Surrogate-model predictions

Im-3m V(100) on P-3m1 BaMg2Sb2(0001)
functional: ML-estimated r²SCAN+rVV10
remark: this method failed a lab check: work of separation
work of separation: 1.76 J/m²

C2/c Pd5B2(100) on Pca21 ZrO2(110)
functional: ML-estimated r²SCAN+rVV10
remark: this method failed a lab check: work of separation
work of separation: 1.64 J/m²

YMg(110) on top of AlP(100)
functional: ML-estimated r²SCAN+rVV10
remark: this method failed a lab check: work of separation
work of separation: 2.22 J/m²

Li2O(111) on top of MgPSe3(0001)
functional: ML-estimated r²SCAN+rVV10
work of separation: 0.33 J/m²

cubic TaN(100) on top of BiF3(010)
functional: ML-estimated r²SCAN+rVV10
remark: this method failed a lab check: work of separation
work of separation: 1.8 J/m²

ThIr5(11-21) on top of Pt2Si(100)
functional: ML-estimated r²SCAN+rVV10
work of separation: 3.84 J/m²

cubic CuI(100) on top of Bi2TeO6(110)
functional: ML-estimated r²SCAN+rVV10
work of separation: 0.62 J/m²

YbHg(100) on top of TaGe2(10-11)
functional: ML-estimated r²SCAN+rVV10
work of separation: 2.77 J/m²

Na(100) on top of Mo5Si3(100)
functional: ML-estimated r²SCAN+rVV10
work of separation: 1.5 J/m²

V2AlC(0001) on top of LaYO3(110)
functional: ML-estimated r²SCAN+rVV10
remark: this method failed a lab check: work of separation
work of separation: 2.06 J/m²

PtO2(010) on top of CaMg2As2(0001)
functional: ML-estimated r²SCAN+rVV10
work of separation: 1.76 J/m²

Y(0001) on Ti-ended Ti2SC(0001) (211 MAX structure)
functional: ML-estimated r²SCAN+rVV10
remark: this method has passed no lab check, and failed one on pairs that react
work of separation: 2.91 J/m²

Cr(110) on BaO-ended BaTiO3(001) (cubic perovskite structure)
functional: ML-estimated r²SCAN+rVV10
remark: this method failed a lab check: a work of adhesion's change between two substrates
work of separation: 0.88 J/m²

TiAl3(001) on top of ZnO(11-20)
functional: ML-estimated r²SCAN+rVV10
remark: this method failed a lab check: work of separation
work of separation: 2.71 J/m²

Mg2Si(111) on top of GaSb(111)B
functional: ML-estimated r²SCAN+rVV10
work of separation: 1.16 J/m²

Ti2C(100) on top of V(100)
functional: ML-estimated r²SCAN+rVV10
work of separation: 4.94 J/m²

WSi2(001) on top of TlInS2(0001)
functional: ML-estimated r²SCAN+rVV10
remark: this method failed a lab check: work of separation
work of separation: 0.53 J/m²

Hf2Si(001) on top of Sc3InN(100)
functional: ML-estimated r²SCAN+rVV10
work of separation: 3.28 J/m²

Pt2B(0001) on top of AlSb(111)B
functional: ML-estimated r²SCAN+rVV10
remark: this method failed a lab check: work of separation
work of separation: 2.53 J/m²

HfMo2(111) on top of SiC2N4(111)
functional: ML-estimated r²SCAN+rVV10
remark: this method failed a lab check: work of separation
work of separation: 2.29 J/m²

CoSi(100) on top of WSi2(001)
functional: ML-estimated r²SCAN+rVV10
work of separation: 4.05 J/m²

Zr3Al3C5(0001) on top of LuMg(111)
functional: ML-estimated r²SCAN+rVV10
work of separation: 2.43 J/m²

Fm-3m Yb(110) on Pm-3m YbIn(110)
functional: ML-estimated r²SCAN+rVV10
work of separation: 1.66 J/m²

Ni3Si(100) on top of VFeSb(100)
functional: ML-estimated r²SCAN+rVV10
remark: this method failed a lab check: work of separation
work of separation: 3.96 J/m²